Task: estimate the ML-r²SCAN result for MnNiAl12 (space group Amm2).
Answer: maximum Drude plasma frequency 3.87 eV

Task: estimate the ML-r²SCAN result for Pd2RuZn (space group P4/mmm).
Answer: maximum Drude plasma frequency 5.75 eV